Estimates, from a fitted model

compound | ML-estimated atomic volume [Å³ per atom]
Ba$_{2}$P$_{2}$Zn is 28.9
AgAsBaS$_{4}$ is 25.1
LaPbPd is 24.7
Ba$_{2}$Cs$_{2}$S$_{5}$Si is 31.8
Ga$_{2}$H$_{4}$MnO$_{14}$P$_{3}$Rb is 11.41
O$_{6}$RbTmWZn is 13.17
B$_{2}$CaH$_{10}$O$_{7}$ is 8.60
AgGaGeO4 is 14.44
Cs2SbI6 is 45.5
Al$_{3}$F$_{24}$SnTl$_{11}$ is 18.06
Mg2As1.99P0.01O7 is 11.71
Pd$_{2}$SiV is 13.86
CeBi2O4F is 15.52
HfSbY is 24.7
EuSF is 17.61
BCl$_{6}$Sb is 27.8
Ba$_{4}$BiO$_{12}$Te$_{3}$ is 17.95
Cd2Ga6S11 is 22.2
B$_{2}$FInSe$_{4}$ is 22.7
B$_{14}$Ca$_{7}$Co$_{20}$ is 11.28
HgBiS2Br is 25.5
BaIrSn$_{2}$ is 26.0
Al3C4 is 10.67
Ge2InO7Sm is 13.22
As$_{3}$Cu$_{2}$K$_{5}$Se$_{9}$ is 28.7
Fe$_{0.96}$Se$_{0.04}$ (Fm$\bar{3}$m, cubic) is 12.15
LaIr3C2 (P6/mmm) is 14.36
Pr$_{4}$Rh$_{10}$Sn$_{21}$ is 21.4
Eu$_{2}$Mg$_{17}$ is 25.5
ZrSn$_{0.75}$Ge$_{0.25}$Pd is 19.71
As$_{2}$SiWZn is 18.04
Nd₂CoBr₃ is 28.7